Estimated by a model fitted to DFT

## α-quartz SiO2 (space group P3221), complex of an Ag_Si substitution and interstitial oxygen
ML-estimated HSE06 results
remark: shallow levels aren't counted
+1/0 level below the conduction band minimum: 6.52 eV